Output of a DFT surrogate for real and hypothetical materials

ML-r2SCAN+rVV10 predicts that Ga$_4$SbAsP$_2$ (P6$_3$mc) has an isotopically pure average lattice thermal conductivity at 300 K (r2SCAN, BTE) of 31.0 W m-1 K-1.